Surrogate-model predictions

ML-HSE06 gives the +2 state of O(i) in diamond a diffusion barrier of 4.46 eV.
ML-r2SCAN gives substitutional Pt on the N sublattice diffusing with a N vacancy in ZrN (rock-salt) a migration barrier of 3.88 eV.
ML-predicted r2SCAN predicts that migration of interstitial Al in ZrO2 (P21/c) (monoclinic, charge +3) has a migration barrier of 2.25 eV.
ML-predicted HSE06 predicts that the interstitial Nb atom with charge 0 in germanium has a migration enthalpy of 1.65 eV.